Estimates, from a fitted model

# ML-estimated band gap E_g [eV]
C0.9Ga0.1O2: 5.77
As2Ag: 0.76
GaS9SiY4: 2.74
Sr0.8Ca0.2TaNO2: 2.25
LaNbN2S (C2/m): 1.35
AgCd2In0.9Hg0.1Se4: 1.09
BeAg2GeSe4: 2.00
Fe3I10O32Ti2: 2.34
AsLaMgO: 1.87
GaO8Sn0.63Zn5.37: 3.00
TiTl0.9Ag0.1S2: 0.89
BFeO4Sn: 2.28
V0.92Nb0.8832Ta0.0368O4: 1.48
As3CsO12Te2: 3.96
Ho2P4S16Sn3: 2.28
Ba2FeO6Te: 2.27
BAs0.92P0.08: 1.81
EuLiVTe4: 0.45
CeGdS3: 1.31
CdO6SSr2: 4.84
Te0.7B0.3: 1.21
LiSb0.7Bi0.3S2: 1.07
Cl8Ho2O3Rb12S2: 3.82
I3O9Tm: 4.13
I10MgO6V4: 1.20
LaP0.75N0.25: 0.53
CdGe0.95Li2S4Si0.05: 3.19
BO3Se3Tm3: 2.13
Ge0.1C0.9 (No. 194): 3.35
Cs2AgBiBr5.55I0.45: 2.20
Eu4Au2S3.6Se5.4 (Pbcn): 0.92
C2CdN2Te2: 2.91